Task: estimate the ML-r²SCAN+rVV10 shifted to the HSE06 gap result for tetragonal Cs7Na3Be2Cd6Cl26 [I4/mmm, no. 139].
Answer: direct absorption coefficient at 589 nm 0.0 per μm

Task: estimate the ML-r²SCAN+rVV10 shifted to the HSE06 gap result for orthorhombic Ag2MgSiTe4 [Pmn2_1, no. 31].
Answer: direct absorption coefficient at 589 nm 3.6 per μm

Q: What does ML-r²SCAN+rVV10 shifted to the HSE06 gap give for monoclinic HfZrHSe3Cl2F [C2/c, no. 15]?
A: The direct absorption coefficient at 589 nm is 0.2 per μm.

Task: estimate the ML-r²SCAN shifted to the HSE06 gap result for trigonal Li2Cr2TiSe6 [P-31m, no. 162].
Answer: direct absorption coefficient at 589 nm 27.8 per μm

Q: What does ML-r²SCAN+rVV10 shifted to the HSE06 gap give for monoclinic Y(OH)2Cl [P2_1/m, no. 11]?
A: The direct absorption coefficient at 589 nm is 0.0 per μm.

Task: estimate the ML-r²SCAN+rVV10 shifted to the HSE06 gap result for triclinic C14H20CoN8O8 [P-1, no. 2].
Answer: direct absorption coefficient at 589 nm 0.0 per μm

Task: estimate the ML-r²SCAN+rVV10 shifted to the HSE06 gap result for orthorhombic CaYCuTe3 [Cmcm, no. 63].
Answer: direct absorption coefficient at 589 nm 3.0 per μm

Task: estimate the ML-r²SCAN+rVV10 shifted to the HSE06 gap result for C22H20F12HgO4P2 [P-1].
Answer: direct absorption coefficient at 589 nm 0.0 per μm

Q: What does ML-r²SCAN+rVV10 shifted to the HSE06 gap give for tetragonal AgBe2AlSe4 [I-42m, no. 121]?
A: The direct absorption coefficient at 589 nm is 0.0 per μm.

Q: What does ML-r²SCAN+rVV10 shifted to the HSE06 gap give for monoclinic Rb2CeV2S7 [C2, no. 5]?
A: The direct absorption coefficient at 589 nm is 1.3 per μm.

Task: estimate the ML-r²SCAN shifted to the HSE06 gap result for NaBi(CO3)2 [Pmc21].
Answer: direct absorption coefficient at 589 nm 0.0 per μm

Q: What does ML-r²SCAN shifted to the HSE06 gap give for monoclinic Na2TlAlO4 [P2/m, no. 10]?
A: The direct absorption coefficient at 589 nm is 0.0 per μm.

Task: estimate the ML-r²SCAN+rVV10 shifted to the HSE06 gap result for monoclinic Si13H9AgN4O3 [Cc, no. 9].
Answer: direct absorption coefficient at 589 nm 0.0 per μm

Q: What does ML-r²SCAN shifted to the HSE06 gap give for monoclinic LaSb3(PO4)6 [Pc, no. 7]?
A: The direct absorption coefficient at 589 nm is 0.0 per μm.

Q: What does ML-r²SCAN+rVV10 shifted to the HSE06 gap give for LuPSe3 [Pnma]?
A: The direct absorption coefficient at 589 nm is 7.4 per μm.

Q: What does ML-r²SCAN+rVV10 shifted to the HSE06 gap give for triclinic RbNpH2F8 [P-1, no. 2]?
A: The direct absorption coefficient at 589 nm is 0.0 per μm.

Q: What does ML-r²SCAN+rVV10 shifted to the HSE06 gap give for triclinic Rb2In2B3P3O16 [P-1, no. 2]?
A: The direct absorption coefficient at 589 nm is 0.0 per μm.

Task: estimate the ML-r²SCAN+rVV10 shifted to the HSE06 gap result for triclinic CsFrBr3 [P-1, no. 2].
Answer: direct absorption coefficient at 589 nm 0.0 per μm

Task: estimate the ML-r²SCAN+rVV10 shifted to the HSE06 gap result for tetragonal VAgIn2Se4 [I-4, no. 82].
Answer: direct absorption coefficient at 589 nm 20.8 per μm

Task: estimate the ML-r²SCAN shifted to the HSE06 gap result for tetragonal Ba3Tm2O5F2 [I4/mmm, no. 139].
Answer: direct absorption coefficient at 589 nm 0.0 per μm

Task: estimate the ML-r²SCAN shifted to the HSE06 gap result for cubic InF3 [Fm-3m, no. 225].
Answer: direct absorption coefficient at 589 nm 0.0 per μm

Q: What does ML-r²SCAN shifted to the HSE06 gap give for Ca3MoO6 [R-3]?
A: The direct absorption coefficient at 589 nm is 0.0 per μm.

Task: estimate the ML-r²SCAN+U+rVV10 shifted to the HSE06 gap result for tetragonal FrFe2Cl7 [I4/m, no. 87].
Answer: direct absorption coefficient at 589 nm 0.0 per μm

Q: What does ML-r²SCAN+rVV10 shifted to the HSE06 gap give for Sr2GeSe4 [P21/c]?
A: The direct absorption coefficient at 589 nm is 0.0 per μm.